Machine-learning estimates, not calculations

Task: estimate the ML-estimated r²SCAN+rVV10 result for CuPd(110) bonded to brookite-type TiO₂(001) (remark: this method failed a lab check: a work of adhesion's change between two substrates).
Answer: ideal work of separation 1.2 J/m^2

Task: estimate the ML-estimated r²SCAN+rVV10 result for P63/mmc Nb2AlC(10-10) on Im-3m Fe(110).
Answer: ideal work of separation 2.72 J/m^2

Task: estimate the ML-estimated r²SCAN+rVV10 result for I4/mmm TiAl3(112) on Fm-3m Th(111).
Answer: ideal work of separation 2.56 J/m^2

Q: What does ML-estimated r²SCAN+rVV10 give for P63/mmc SrIn2P2(0001) on R-3m BaGeF6(11-20)?
A: The ideal work of separation is 0.45 J/m^2.

Q: What does ML-estimated r²SCAN+rVV10 give for P63/mcm Y5Ge3(0001) on Fm-3m Pd(111)?
A: The ideal work of separation is 3.72 J/m^2.

Task: estimate the ML-estimated r²SCAN+rVV10 result for Pm-3m Fe4N(111) on P63/mmc BaAgP(0001) (remark: this method failed a lab check: work of separation).
Answer: ideal work of separation 0.93 J/m^2

Task: estimate the ML-estimated r²SCAN+rVV10 result for rhombohedral LiPb(101̄1) deposited on orthorhombic Co₂Si(101).
Answer: ideal work of separation 2.24 J/m^2

Q: What does ML-estimated r²SCAN+rVV10 give for orthorhombic PtSi(011) deposited on hexagonal CdSe(101̄0) (remark: this method failed a lab check: work of separation)?
A: The ideal work of separation is 0.93 J/m^2.

Task: estimate the ML-estimated r²SCAN+rVV10 result for cubic MgAg(100) deposited on tetragonal Ca₂ZnN₂(001) (remark: this method failed a lab check: work of separation).
Answer: ideal work of separation 1 J/m^2

Task: estimate the ML-estimated r²SCAN+rVV10 result for tetragonal Mo₅Ge₃(110) deposited on bcc Li(110).
Answer: ideal work of separation 2.26 J/m^2

Q: What does ML-estimated r²SCAN+rVV10 give for fcc Au(111) deposited on tetragonal SnO₂(100) (remark: this method failed a lab check: work of separation)?
A: The ideal work of separation is 0.76 J/m^2.

Task: estimate the ML-estimated r²SCAN+rVV10 result for Sn(100) bonded to ZrC(110) (remark: this method has passed no lab check, and failed one on pairs that react).
Answer: ideal work of separation 2.69 J/m^2

Task: estimate the ML-estimated r²SCAN+rVV10 result for P63/mmc Ti(0001) on Pm-3m YAg(110).
Answer: ideal work of separation 2.89 J/m^2

Q: What does ML-estimated r²SCAN+rVV10 give for Heusler Co₂MnGe(110) deposited on tetragonal V₃B₂(201)?
A: The ideal work of separation is 5.19 J/m^2.

Q: What does ML-estimated r²SCAN+rVV10 give for Sr(111) on ZrO2(001) (tetragonal zirconia structure) (remark: this method failed a lab check: a work of adhesion's change between two substrates)?
A: The ideal work of separation is 1.38 J/m^2.

Task: estimate the ML-estimated r²SCAN+rVV10 result for fcc Au(111) deposited on zinc-blende AlSb(110) (remark: this method failed a lab check: work of separation).
Answer: ideal work of separation 1.45 J/m^2